{"compound": "CaCr₂F₆", "space_group": "#2", "method": "ML-HSE06 hybrid DFT", "electronic permittivity": 2.28}
{"compound": "NH₄GdCl₄", "space_group": "#88", "method": "ML-r2SCAN meta-GGA", "hole mass [m_e]": 4.2}
{"compound": "MoN/AlGaAs₂(001) stack", "method": "ML-r2SCAN meta-GGA", "interface energy [J/m²]": -2.70}
{"compound": "I-42d AgGaTe2(103) on Cc Cu2SiS3(010), fit 2", "method": "ML-r2SCAN+rVV10 with HSE06 band edges", "valence offset (film less substrate) [eV]": 0.47}